These calculated values have been blurred a little, so none is exact

Calculations on Hf on Al's site next to Mg on Al's site in theta-Al2O3 with approximate HSE06 yield a transition level above valence band (+1/0) of 0.58 eV.

Calculations on a F atom at an interstitial site beside substitutional C on the O sublattice in α-quartz SiO2 with approximate HSE06 (remark: C_O–F_i(+3) can rearrange into a lower defect; C_O–F_i(+3) may not be converged; C_O–F_i can rearrange into a lower defect; the host may rearrange around C_O–F_i(+3)) yield a transition level below conduction band (+3/+1) of 6.72 eV.

With approximate HSE06, we obtain for a complex of one Cl atom in place of a host C atom and the V_C defect at nearest-neighbour separation in 4H-SiC (remark: Cl_C–v_C(0) has rearranged away from the named sites) a complex binding energy, Cl_C(0) + v_C(0) → Cl_C–v_C(0) of 3.33 eV.

With approximate r2SCAN, we obtain for the +3 state of interstitial La atoms in polar orthorhombic HfO2 (remark: In r2SCAN a form with the displaced host atom further from the guest, or the host further rearranged, lies up to 0.3 eV below the lowest compact form; The r2SCAN search in 96 sites also met a path whose top is at only about 2.9 eV) a diffusion barrier (along [0 0 1]) of 3.18 eV.